Rough figures, taken from calculations and perturbed at random.

Within approximate HSE06, the metastable transition level above valence band (0/-1) for a vacancy of O next to interstitial H in HfO2 (Pca21) (remark: the atom fills the vacancy) comes to about 4.49 eV.
In this work, the lowest energy found relative to the nearest pair (charge +2, 4.0 Å apart) for a phosphorus atom occupying a silicon lattice site adjacent to a fluorine atom occupying an oxygen lattice site (P(Si)–F(O)) in sinoite (N2OSi2) at the approximate r²SCAN level is about -0.72 eV.
This section concerns an yttrium atom occupying a hafnium lattice site adjacent to a tantalum atom occupying a hafnium lattice site (Y(Hf)–Ta(Hf)) in ferroelectric orthorhombic HfO2 (remark: some electrons of Ta_Hf–Y_Hf(-5) may be the host's own; Ta_Hf–Y_Hf(-5) may not be converged; some electrons of Ta_Hf–Y_Hf(-6) may be the host's own; Ta_Hf–Y_Hf(-6) may not be converged), whose transition level above valence band (-5/-6) in approximate PBE0 is about 6.3 eV.
For a system consisting of Ge migration by the vacancy mechanism in Ni (Fm-3m, fcc, on Ni's site, paired with a vacancy of Ni), the approximate r²SCAN activation energy of diffusion is about 2.8 eV.
What does approximate r2SCAN with HSE06 band edges give for the hole barrier of a film of TaNi2Ga on GaN (000-1) (remark: this method failed its lab check)? about 2.6 eV.
[approximate r2SCAN+rVV10 with HSE06 band edges] The hole barrier from the lower sheet into the upper for 1L-BiBrTe/1L-BiOBr (remark: this method failed a lab check: barrier for holes) is about -1.56 eV.
The approximate HSE06 data give the transition level above valence band (+2/+1) for the oxygen self-interstitial adjacent to a tin atom occupying a hafnium lattice site (O(i)–Sn(Hf)) in monoclinic HfO2 (#14) as about 1.3 eV.
The hole barrier from the first layer into the second that approximate dielectric-dependent hybrid with spin–orbit coupling assigns to KNbO3/CaTiO3 on SrTiO3(001) is 0.14 eV.
[approximate r2SCAN (VASP, relaxed)] The segregation energy from the bulk for a-Ti0.50Ge0.50/Ge contact sample 2 with interstitial C in the film (site 1, neighbors: 3 Ti, 1 Ge) is about -0.8 eV.
Note on a boron-site vacancy adjacent to an oxygen atom occupying a nitrogen lattice site (V(B)–O(N)) in h-BN (remark: v_B can rearrange into a lower defect): binding energy (positive if they attract) (O_N(+1) + v_B(-2) → O_N–v_B(-1)) with approximate HSE06 is 5.19 eV.
